Estimates for ideal, clean interfaces

At the ML-predicted r²SCAN+rVV10 level, rhombohedral Ni3Se2(10-11) on trirutile ZnSb2O6(100) (remark: this method failed a lab check: work of separation) shows a work of separation of 0.73 J/m².
According to ML-predicted r²SCAN+rVV10, cubic Nb3Sn(110) on fcc Al(110) has a work of separation of 4.34 J/m².
According to ML-predicted r²SCAN+rVV10, Fm-3m SrS(100) on R-3m CuCrO2(1-102) has a work of separation of 0.79 J/m².
According to ML-predicted r²SCAN+rVV10, P63/mmc Mo2GaC(0001) on Immm Sr2PdO3(001) (remark: this method failed a lab check: work of separation) has a work of separation of 1.74 J/m².
According to ML-predicted r²SCAN+rVV10, tetragonal Zr5Te4(110) on tetragonal TeO2(100) (remark: this method failed a lab check: work of separation) has a work of separation of 1.52 J/m².
At the ML-predicted r²SCAN+rVV10 level, trigonal MgCl2(0001) on orthorhombic Li2PdO2(001) shows a work of separation of 0.17 J/m².
At the ML-predicted r²SCAN+rVV10 level, orthorhombic CaTi2O4(001) on rhombohedral CaPdF6(01-12) (remark: this method failed a lab check: work of separation) shows a work of separation of 5.12 J/m².
At the ML-predicted r²SCAN+rVV10 level, monoclinic In6S7(001) on cubic PbSe(111) shows a work of separation of 0.29 J/m².
According to ML-predicted r²SCAN+rVV10, orthorhombic Ir2Si(001) on rhombohedral RbYS2(0001) (remark: this method failed a lab check: work of separation) has a work of separation of 0.4 J/m².
According to ML-predicted r²SCAN+rVV10, AlB2-type YSi2(10-11) on L-Mg2NF(101) (remark: this method failed a lab check: work of separation) has a work of separation of 1.17 J/m².
At the ML-predicted r²SCAN+rVV10 level, Pm-3m TiRe(100) on R-3c LaCuO3(11-20) shows a work of separation of 5.71 J/m².
According to ML-predicted r²SCAN+rVV10, a Rh(001) coating on N-ended tungsten carbide-structured TaN(10−12) (remark: this method has passed no lab check, and failed one on pairs that react) has a work of separation of 3.04 J/m².
At the ML-predicted r²SCAN+rVV10 level, tetragonal ZrH2(112) on tetragonal ZrO2(001) (remark: this method failed a lab check: work of separation) shows a work of separation of 1.6 J/m².
At the ML-predicted r²SCAN+rVV10 level, β-Ta2N(0001) on CsCl-type NdHg(111) shows a work of separation of 3.32 J/m².
At the ML-predicted r²SCAN+rVV10 level, Pnma IrSi(010) on I-42d CuAlTe2(103) (remark: this method failed a lab check: work of separation) shows a work of separation of 1.61 J/m².
According to ML-predicted r²SCAN+rVV10, C40 NbGe2(10-11) on tetragonal FeNi(100) has a work of separation of 3.52 J/m².
At the ML-predicted r²SCAN+rVV10 level, Fm-3m GdSb(100) on I-4 Ni3P(100) shows a work of separation of 2.28 J/m².
At the ML-predicted r²SCAN+rVV10 level, tetragonal NiF2(100) on orthorhombic GeF2(011) shows a work of separation of 0.63 J/m².
At the ML-predicted r²SCAN+rVV10 level, Fm-3m Pt(111) on Pnnm Zr2Se(010) shows a work of separation of 4.51 J/m².
According to ML-predicted r²SCAN+rVV10, α-V2C(010) on orthorhombic Pd3B(110) has a work of separation of 4.19 J/m².
According to ML-predicted r²SCAN+rVV10, hexagonal Be(10-10) on tetragonal TiAl(101) has a work of separation of 3.41 J/m².
According to ML-predicted r²SCAN+rVV10, P-3m1 Ba5Nb4O15(0001) on R-3m Ba3V2O8(0001) has a work of separation of 1.53 J/m².
At the ML-predicted r²SCAN+rVV10 level, tetragonal BiOCl(001) on trigonal Pr2O3(0001) shows a work of separation of 0.49 J/m².
At the ML-predicted r²SCAN+rVV10 level, a Sr(001) coating on V2C(110) (remark: this method has passed no lab check, and failed one on pairs that react) shows a work of separation of 2.01 J/m².